| formula | symmetry | case | method | remark | transition level above valence band (+1/0) [eV] |
|---|---|---|---|---|---|
| CuMnSi₂P₄ | Cmc2₁, #36 | Va_{Si} center | ML-r2SCAN with HSE06 band edges | further charges may be stable | 0.30 |
| CdS | F4̄3m, #216 | Va_{S} center | ML-hybrid DFT (HSE06) | further charges may be stable | 1.40 |
| Ag₂MgGeO₄ | I4̄, #82 | Sr_{Ag} center | ML-hybrid DFT (HSE06) | further charges may be stable | 1.93 |
| In₆TeO₁₂ | R3̄, #148 | Va_{Te} center | ML-r2SCAN with HSE06 band edges | further charges may be stable | 1.91 |
| CdV₂O₆ | C2/m, #12 | vanadium-on-cadmium antisite | ML-r2SCAN with HSE06 band edges | further charges may be stable | 2.88 |
| BaS₃ | P4̄2₁m, #113 | Br_{S} center | ML-hybrid DFT (HSE06) | further charges may be stable | 0.69 |
| CdGeAsP | I2₁2₁2₁, #24 | Cr_{Ge} center | ML-r2SCAN with HSE06 band edges | further charges may be stable | 0.05 |
| Ag2HgGeTe2S2 | C2 | Cl on S's site | ML-hybrid DFT (HSE06) | further charges may be stable | 0.86 |
| Y₃CuGeSe₇ | P6₃, #173 | Rh_{Y} center | ML-r2SCAN with HSE06 band edges | further charges may be stable | 0.29 |
| LuAl₃N₄ | Cm, #8 | N_{Al} center | ML-hybrid DFT (HSE06) | further charges may be stable | 1.46 |
| CaF2 | Fm-3m | Li on Ca's site | ML-PBE0 | further charges may be stable | 1.23 |
| VBi₃Mo₃O₁₆ | P1̄, #2 | Au_{O} center | ML-hybrid DFT (HSE06) | further charges may be stable | 2.36 |